crystal, symmetry, case, method, remark, result
Ge5Si3 (210), P-43m, from the bulk band edges, ML-r²SCAN, -, valence band maximum below the vacuum level 4.83 eV
HfPO4F, Pnnm, at 300 K, ML-r²SCAN, -, lattice thermal conductivity κ_pure of isotopically pure material 4.1 W/(m·K)
SCaZnSi, F-43m, -, ML-HSE, -, predicted band gap 0.00 eV
Cu2MnY, P4/nmm, "neutral vacancy on the manganese sublattice, Mn-rich", ML-r²SCAN, -, defect formation energy 0.94 eV
Bi3In12Zn, P4/mmm, -, "ML-r2SCAN, quasi-harmonic to first order", -, direction-averaged linear expansion coefficient αL(300 K) computed with the r2SCAN functional 23.7 ppm/K
melt-quenched amorphous Ta0.73Ba0.27Ox, -, -, ML-r2SCAN+rVV10, a learned potential made the glass, modulus of elasticity 68 GPa
HfGe2 (021)/La2O2S (0001), -, -, ML-r2SCAN+rVV10 with HSE06 band edges, this method failed a lab check, n-type SBH 1.40 eV
TiMnCa3O7, I4mm, -, ML-HSE, -, predicted band gap 2.05 eV
amorphous Ge27As26Se47, -, -, ML-r2SCAN+D3, a learned potential made the glass, formation energy E_f -0.07 eV/atom
bismuth antimonate (BiSbO4), C2/c, oxygen-site boron, ML-r2SCAN with HSE06 band edges, further charges may be stable, acceptor ionization energy (0/-) 3.00 eV
Ni(Hf) alloy at 800 K, -, -, ML-r²SCAN, -, free energy of grain boundary segregation -0.88 eV
BaNiSb2, Cmcm, -, ML-r²SCAN, -, modulus of rigidity (G) 30.6 GPa